To the reader: each result here is what a machine-learned model estimates the named functional would give, not a calculation or measurement. Some random noise has been added.

Going by surrogate HSE06, the binding energy for neutral pair from neutral constituents (positive if bound) for Bi on B's site next to interstitial Zr in h-BN (P63/mmc) should be 2.9 eV.
For Pd on Zr's site next to interstitial Pd in monoclinic ZrO2 (P21/c), the E_bind (positive = bound) for neutral defects expected from surrogate HSE06 is 5.65 eV.
We consider a vacancy of Ga next to La on Ga's site in zinc-blende GaSb (F-43m), for which the surrogate HSE06 pairing energy (neutral defects, energy cost of separating the pair) is about 1.68 eV.
Turning to La on In's site next to interstitial Au in CuAu-I ordered InGaAs2 (P-4m2, an ordered alloy), the surrogate HSE06 pairing energy for neutral pair from neutral constituents (energy cost of separating the pair) amounts to 1.2 eV.
As for a Mo interstitial defect neighboring a Ru interstitial defect in ceria (CeO₂), the binding energy of the complex for neutral pair from neutral constituents (isolated defects minus complex) with surrogate HSE06 comes out at about 0.4 eV.
System: Br on O's site next to C on O's site in α-Al2O3 (R-3c); functional: surrogate HSE06; binding energy of the complex (positive means attraction) for neutral defects: 4.9 eV.
We report the surrogate HSE06 E_bind (neutral defects, positive if bound) for a complex of substitutional Se on the O site and substitutional Ni on the Al site in corundum (Al2O3) as 1.6 eV.
Density functional theory with surrogate HSE06 puts the binding energy (positive if they attract) (between neutral defects) for Bi on O's site next to C on O's site in wurtzite BeO (P63mc) at 4.5 eV.
Note on the hydrogen-copper pair (H_i–Cu_Zr) in tetragonal ZrSiO4 (I41/amd, tetragonal): binding energy of the complex for neutral pair from neutral constituents (energy cost of separating the pair) with surrogate HSE06 is about 4.90 eV.
